At the ML-r2SCAN meta-GGA level, Pd5In3 on GaN(000-1) shows an interface energy of 1.6 J/m². At the ML-r2SCAN+rVV10 level, Si (110) [Fd3̄m] on ZnS (0001)A [P6₃mc] (remark: this method failed a lab check) shows a work of separation of 1.8 J/m².